Estimates for ideal, clean interfaces

bcc Ta(100)/rhombohedral BaTiF6(01-12); surrogate r²SCAN+rVV10 (remark: this method failed a lab check: work of separation); ideal work of separation 1.2 J/m²
tetragonal NbP(103)/rhombohedral SrCN2(11-20); surrogate r²SCAN+rVV10 (remark: this method failed a lab check: work of separation); ideal work of separation 0.74 J/m²
P21/c MoO2(010) on Fm-3m YSe(100); surrogate r²SCAN+rVV10; ideal work of separation 1.94 J/m²
hexagonal Re(0001)/tetragonal TiAl3(101); surrogate r²SCAN+rVV10; ideal work of separation 4.26 J/m²